{"compound": "interface of InAs with Al0.5625Ga0.4375As on Al0.0625Ga0.9375Sb(001)", "method": "ML-HSE06+SOC", "remark": "this method failed a lab check", "valence band discontinuity ΔE_v (positive if higher in the first layer) [eV]": -0.05}
{"compound": "cesium oxalate (Cs2C2O4)", "space_group": "#14", "method": "ML-DFT (r2SCAN)", "high-frequency dielectric constant": 2.47}
{"compound": "interface of GaAs with Al0.4375Ga0.5625As0.75Sb0.25 on AlAs0.875P0.125(001)", "method": "ML-HSE06+SOC", "remark": "this method failed a lab check", "conduction band discontinuity ΔE_c (positive if higher in the second layer) [eV]": 0.29}
{"compound": "Sr2Ni3Ge(10-17) slab", "space_group": "#166", "method": "ML-DFT (r2SCAN)", "work function Φ [eV]": 2.51}
{"compound": "Pt4ZnAl3", "space_group": "#139", "method": "ML-DFT (r2SCAN)", "E_f [eV/atom]": -0.95}
{"compound": "Sr3Mo2O9", "space_group": "#11", "method": "ML-HSEsol", "predicted energy band gap [eV]": 4.06}
{"compound": "BiTa3O9(0001) slab", "space_group": "#164", "system": "from the bulk band edges", "method": "ML-hybrid DFT (HSE06)", "valence band maximum below the vacuum level [eV]": 7.25}
{"compound": "MgInGaO4", "space_group": "#160", "method": "ML-DFT (r2SCAN)", "electronic part of the relative permittivity at the r²SCAN level": 3.65}
{"compound": "I4/mcm Cr5B3(001) on P42/mnm SnO2(100), fit 3", "method": "ML-r2SCAN+rVV10 with HSE06 band edges", "remark": "this method failed a lab check", "n-type barrier height [eV]": -0.47}
{"compound": "Cu2Zn2GeSe2Cl2(100) slab", "space_group": "#119", "method": "ML-DFT (r2SCAN)", "surface formation energy [J/m²]": 0.28}
{"compound": "KPdF5", "space_group": "#14", "method": "ML-DFT (r2SCAN)", "r2SCAN-BTE orientationally averaged lattice thermal conductivity at room temperature in the isotopically pure limit [W/m-K]": 0.84}
{"compound": "CuZn(110) deposited on MgCO3(10−14) (calcite structure)", "method": "ML-r2SCAN+rVV10", "remark": "this method failed a lab check", "ideal work of separation (W_sep) [J/m²]": 0.40}
{"compound": "Ti3LiO2(01-12) slab", "space_group": "#166", "method": "ML-DFT (r2SCAN)", "work function Φ [eV]": 3.18}
{"compound": "Al(111) contact on Cu3NbSe4(110), fit 2", "method": "ML-r2SCAN+rVV10 with HSE06 band edges", "remark": "this method failed a lab check", "n-type barrier height [eV]": 0.85}
{"compound": "Cu2ZnSiTe4(001) on top of CuAlS2(110)", "method": "ML-r2SCAN+rVV10", "remark": "this method failed a lab check", "separation work [J/m²]": 0.42}
{"compound": "UO2(ONa)2(010) slab", "space_group": "#64", "system": "from the bulk band edges", "method": "ML-hybrid DFT (HSE06)", "valence band maximum below the vacuum level [eV]": 5.99}